Estimated by a model fitted to DFT

Pt3Ge (101) on BaMg2Bi2 (0001) by ML-r2SCAN+rVV10 (remark: this method failed a lab check: work of separation) -> work of separation per unit area 1.9 J m⁻²
Fm-3m Co(111) on P63/mmc Ti3SiC2(0001) by ML-r2SCAN+rVV10 -> work of separation per unit area 5 J m⁻²
ZrGe (110) on orthorhombic CaSnO3 (100) by ML-r2SCAN+rVV10 (remark: this method failed a lab check: work of separation) -> work of separation per unit area 2.4 J m⁻²
Mo2B (211) on Rh (110) by ML-r2SCAN+rVV10 -> work of separation per unit area 5.4 J m⁻²
HfGe2 (010) on Bi4Si3O12 (100) by ML-r2SCAN+rVV10 (remark: this method failed a lab check: work of separation) -> work of separation per unit area 2 J m⁻²
Sr2SnS4 (100) on Sr2GeSe4 (100) by ML-r2SCAN+rVV10 -> work of separation per unit area 1.1 J m⁻²
La2O2Se (01-11) on SrZn2As2 (10-11) by ML-r2SCAN+rVV10 -> work of separation per unit area 1.1 J m⁻²
CuAu (110) on HfSiO4 (101) by ML-r2SCAN+rVV10 (remark: this method failed a lab check: work of separation) -> work of separation per unit area 1.2 J m⁻²
VN (100) on ThSe2 (100) by ML-r2SCAN+rVV10 (remark: this method failed a lab check: work of separation) -> work of separation per unit area 0.7 J m⁻²
CeO2 (110) on SrMnO3 (110) by ML-r2SCAN+rVV10 -> work of separation per unit area 1.3 J m⁻²
W2C (010) on Ti2InN (0001) by ML-r2SCAN+rVV10 -> work of separation per unit area 5.3 J m⁻²
V(110) on ZrO2(111) (baddeleyite structure) by ML-r2SCAN+rVV10 (remark: this method failed a lab check: a work of adhesion's change between two substrates) -> interface separation energy 2.5 J m⁻²